Surrogate-model predictions for possibly hypothetical materials.

Crystal  Method  Remark  Ideal work of separation [J/m2]
Cd(0001) on Na2O(111) (antifluorite structure)  ML-r2SCAN+rVV10  this method failed a lab check  0.5
Ga₂O₃ (100) (β-gallia type) covered by Tl (0001)  ML-r2SCAN+rVV10  this method failed a lab check  0.5
anti-CdI2-structured Ta₂C (0001) covered by CuPd (110)  ML-r2SCAN+rVV10  this method failed a lab check  4.9
V(110) on B-ended Ta2B(001) (CuAl2 structure)  ML-r2SCAN+rVV10  this method failed a lab check  5.6
In(101) on GeO2(0001) (quartz structure)  ML-r2SCAN+rVV10  this method failed a lab check  0.3
Al₂O₃ (100) (β-gallia type) covered by Rh (111)  ML-r2SCAN+rVV10  this method failed a lab check  0.8
Ti-terminated Mn5Si3-structured Ti₅Si₃ (0001) covered by W (110)  ML-r2SCAN+rVV10  this method failed a lab check  4.2
rhombohedral trifluoride-structured AlF₃ (11−20) covered by CoAl (110)  ML-r2SCAN+rVV10  this method failed a lab check  0.3
Cu3Au(111) on GeO2(110) (rutile structure)  ML-r2SCAN+rVV10  this method failed a lab check  1.2
MnP-structured PdSi (111) covered by Os (0001)  ML-r2SCAN+rVV10  this method failed a lab check  3.8
K-terminated cubic perovskite-structured KMgF₃ (001) covered by CuZn (110)  ML-r2SCAN+rVV10  this method failed a lab check  0.3
CuAl2-structured Ni₂B (101) covered by Ag (001)  ML-r2SCAN+rVV10  this method failed a lab check  2.7
CuAl2-structured Ta₂Si (112) covered by Ag (111)  ML-r2SCAN+rVV10  this method failed a lab check  2.6
lithium metasilicate-structured Li₂SiO₃ (100) covered by Al (111)  ML-r2SCAN+rVV10  this method failed a lab check  0.4
Co(0001) on Sn-ended Ti2SnC(0001) (211 MAX structure)  ML-r2SCAN+rVV10  this method failed a lab check  3.0
rock salt-structured NaF (001) covered by Ca (111)  ML-r2SCAN+rVV10  this method failed a lab check  0.3
ThH2-structured Pt₂Si (112) covered by Rh (111)  ML-r2SCAN+rVV10  this method failed a lab check  3.9
Ga-terminated 211 MAX-structured Ti₂GaC (0001) covered by Ni (111)  ML-r2SCAN+rVV10  this method failed a lab check  4.0
TiO₂ (001) (anatase type) covered by Sb (0001)  ML-r2SCAN+rVV10  this method failed a lab check  0.4
fluorite-structured CaF₂ (111) covered by Sc (0001)  ML-r2SCAN+rVV10  this method failed a lab check  0.7
Mo-terminated tungsten carbide-structured MoC (0001) covered by Ni (111)  ML-r2SCAN+rVV10  this method failed a lab check  5.0
Mo-terminated cubic perovskite-structured SrMoO₃ (001) covered by Ta (110)  ML-r2SCAN+rVV10  this method failed a lab check  3.5
Zr-terminated orthorhombic perovskite-structured CaZrO₃ (010) covered by Tl (0001)  ML-r2SCAN+rVV10  this method failed a lab check  0.6
Si₃N₄ (10−10) (β-silicon nitride type) covered by CuAu (101)  ML-r2SCAN+rVV10  this method failed a lab check  1.7
Ru(0001) on CaO(001) (rock salt structure)  ML-r2SCAN+rVV10  this method failed a lab check  1.0
Pb(111) on Al-ended LiAlO2(101) (γ-LiAlO2 structure)  ML-r2SCAN+rVV10  this method failed a lab check  0.6
Sn-terminated 211 MAX-structured Zr₂SnC (0001) covered by Ru (0001)  ML-r2SCAN+rVV10  this method failed a lab check  3.7
TiSi-terminated Mn5Si3-structured Ti₅Si₃ (10−11) covered by Os (0001)  ML-r2SCAN+rVV10  this method failed a lab check  4.6
Be(0001) on W-ended W2B(001) (CuAl2 structure)  ML-r2SCAN+rVV10  this method failed a lab check  4.7
Sn(100) on La2SiO5(100) (X1 oxyorthosilicate structure)  ML-r2SCAN+rVV10  this method failed a lab check  0.7
antifluorite-structured Li₂O (110) covered by Nb (110)  ML-r2SCAN+rVV10  this method failed a lab check  1.6
anti-anatase-structured Mo₂N (001) covered by In (101)  ML-r2SCAN+rVV10  this method failed a lab check  2.1